Machine-learning estimates, not calculations

formula; functional; remark; result
cubic LaH2(111)/cubic Mo3Ga(111) interface; ML-r²SCAN+rVV10; -; work of interfacial separation 2.79 J m-2
tetragonal WB(001)/cubic AlSb(100) interface; ML-r²SCAN+rVV10; this method failed a lab check: work of separation; work of interfacial separation 1.83 J m-2
I4/mcm Ni2B(211) on F-43m GaN(111)A; ML-r²SCAN+rVV10; this method failed a lab check: work of separation; work of interfacial separation 3.81 J m-2
rhombohedral As(0001)/orthorhombic PdSi(101) interface; ML-r²SCAN+rVV10; -; work of interfacial separation 1.05 J m-2
C2 Ni5Ge3(100) on P6/mmm HfB2(10-11); ML-r²SCAN+rVV10; -; work of interfacial separation 4.34 J m-2
La(001)/NaTaO3(120); ML-r²SCAN+rVV10; this method failed a lab check: a work of adhesion's change between two substrates; work of separation (WoS) 1.47 J m-2
hexagonal Ti2AlN(0001)/orthorhombic BaZnOS(011) interface; ML-r²SCAN+rVV10; this method failed a lab check: work of separation; work of interfacial separation 1.71 J m-2
tetragonal IrO2(110)/hexagonal Nd(0001) interface; ML-r²SCAN+rVV10; -; work of interfacial separation 5.18 J m-2
cubic Au(111)/cubic BN(110) interface; ML-r²SCAN+rVV10; this method failed a lab check: work of separation; work of interfacial separation 0.59 J m-2
cubic YIr2(111)/TiSi2(001) (Fddd) interface; ML-r²SCAN+rVV10; -; work of interfacial separation 3.73 J m-2
trigonal Ni2In3(10-10)/cubic Cu3Au(110) interface; ML-r²SCAN+rVV10; -; work of interfacial separation 2.89 J m-2
cubic ErAs(100)/tetragonal TiAl3(001) interface; ML-r²SCAN+rVV10; -; work of interfacial separation 1.87 J m-2
Ca(001)/Mo2N(101); ML-r²SCAN+rVV10; this method has passed no lab check, and failed one on pairs that react; work of separation (WoS) 2.61 J m-2
orthorhombic BiInO3(010)/cubic Rb2Te(110) interface; ML-r²SCAN+rVV10; -; work of interfacial separation 0.81 J m-2
tetragonal TaAs(101)/GaSe(0001) (P-6m2) interface; ML-r²SCAN+rVV10; this method failed a lab check: work of separation; work of interfacial separation 0.25 J m-2
tetragonal Hf3Si2(100)/orthorhombic Nb3B4(001) interface; ML-r²SCAN+rVV10; -; work of interfacial separation 4.26 J m-2